Surrogate-model predictions

With ML-HSE06, we obtain for an In-for-Hf substitution neighboring a B-for-Si substitution (In_Hf–B_Si) in zircon-type hafnium silicate (remark: shallow levels aren't counted) a transition level ε(−/2−) measured from the VBM of 1.69 eV.

Calculations on an As-for-Hf substitution neighboring an Al-for-Hf substitution (As_Hf–Al_Hf) in monoclinic hafnium oxide with ML-estimated HSE06 (remark: shallow levels aren't counted) yield a transition level ε(0/2−) measured from the VBM of 3.49 eV.

With surrogate HSE06, we obtain for a Ru-for-C substitution neighboring a Ga-for-C substitution (Ru_C–Ga_C) in zinc-blende silicon carbide (remark: shallow levels aren't counted) a transition level ε(2+/+) measured from the VBM of 1.18 eV.

Calculations on a Cu-for-Ga substitution neighboring a C-for-Ga substitution (Cu_Ga–C_Ga) in gallium arsenide (GaAs) with surrogate HSE06 (remark: shallow levels aren't counted) yield a transition level ε(0/−) measured from the VBM of 0.29 eV.